* trigonal Zn2Mg2La5BN7 [P3, No. 143], neutral V_{La}, lanthanum chemical potential at its upper limit: ML-r2SCAN meta-GGA defect formation enthalpy ΔH_f 3.4 eV
* orthorhombic Sc-Co-Ga compound ScCoGa2 [Cmcm, No. 63], neutral V_{Sc}, scandium chemical potential at its upper limit: ML-r2SCAN meta-GGA defect formation enthalpy ΔH_f 3.0 eV
* Y5BS4 [I4/m], neutral S vacancy, S-rich: ML-r2SCAN meta-GGA defect formation enthalpy ΔH_f 5.0 eV
* hexagonal magnesium titanium nitride (Mg2Ti3N5) [P63/mmc, No. 194], neutral V_{N}, nitrogen chemical potential at its upper limit: ML-r2SCAN meta-GGA defect formation enthalpy ΔH_f 2.5 eV
* monoclinic FeCdBiSrO6 [P21, No. 4], neutral V_{O}, oxygen chemical potential at its upper limit: ML-r²SCAN+U defect formation enthalpy ΔH_f 1.7 eV
* tetragonal Ni-Pd-Be compound NiPd3Be4 [P4/mmm, No. 123], neutral V_{Ni}, nickel chemical potential at its upper limit: ML-r2SCAN meta-GGA defect formation enthalpy ΔH_f 1.7 eV
* trigonal actinium aluminum rhodium oxide (Ac3Al2RhO9) [P-3m1, No. 164], neutral V_{Al}, aluminum chemical potential at its upper limit: ML-r2SCAN meta-GGA defect formation enthalpy ΔH_f 8.6 eV
* tetragonal silver mercury tin selenide (Ag2HgSnSe4) [I-42m, No. 121], neutral V_{Ag}, silver chemical potential at its upper limit: ML-r2SCAN meta-GGA defect formation enthalpy ΔH_f 0.5 eV
* Y3RhN [Imma], neutral N vacancy, N-rich: ML-r2SCAN meta-GGA defect formation enthalpy ΔH_f 3.9 eV
* tetragonal zirconium silicide (Zr3Si) [P42/n, No. 86], neutral V_{Zr}, zirconium chemical potential at its upper limit: ML-r2SCAN meta-GGA defect formation enthalpy ΔH_f 3.1 eV
* trigonal Ta2NS2 [P-3m1, No. 164], neutral V_{S}, sulfur chemical potential at its upper limit: ML-r²SCAN+rVV10 defect formation enthalpy ΔH_f 3.1 eV
* Sr3Ge2O7 [Ccce], neutral Ge vacancy, Ge-rich: ML-r2SCAN meta-GGA defect formation enthalpy ΔH_f 8.5 eV